Estimates, from a fitted model

For each compound: ML-estimated indentation hardness [GPa]; ML-estimated shear modulus μ [GPa]; ML-estimated formation enthalpy [eV/atom]; ML-estimated highest zone-center phonon frequency [cm-1]
MgPt2Se3 (P-3m1) = 2.5 28.1 -0.66 270
MnCoNiPt = 2.5 80 -0.26 260
Ni0.99Ru0.01 = 1.1 82 0.00 290
Sr7H12I2 = 2.0 23.8 -0.9 1100
TeGa2GeSe6 = 2.3 16.6 -0.47 310
CdBr3F17 = 1.2 7.9 -1.2 690
Pd0.82Au0.18 = 1.1 47.7 -0.04 210
Hf0.78V0.22C = 31 188 -0.9 670
ErSi2H2 = 5.5 52 -0.38 1300
PrV0.2Cr0.8Ge3 = 5.3 55 -0.52 290
KMgSi3P5 = 7.3 29.4 -0.49 540
Hf0.84Ti0.16C = 29 190 -1.1 630
Pt1.309Ir0.012Fe1.69Ni0.962Cu0.027 = 2.5 75 -0.18 270
BaSr3Si1.98Ge0.02 = 1.8 17.5 -0.43 220
ErCu2.14F9.86 (I4/mmm) = 3.0 21.6 -2.4 660
LaCuNi = 3.3 19.2 -0.23 210
AuSb = 1.5 17.8 -0.05 140
RhC6 = 25 94 0.26 1600
ZrInGe2 (Fm-3m) = 3.2 57 -0.51 230
CuPt3 = 2.1 77 -0.07 210
MnCo4Si12 = 12 96 -0.32 470
AlTa4N3 = 7.4 125 -1.0 620
Nb2CoF13 = 2.6 14.0 -2.9 750
La6Sb2Te11S = 1.6 25.2 -1.4 200